monoclinic InTaO4(110)/orthorhombic BaAu2P4(001); ML-r²SCAN+rVV10 with HSE06 band edges; VBO (InTaO4 − BaAu2P4) -3.52 eV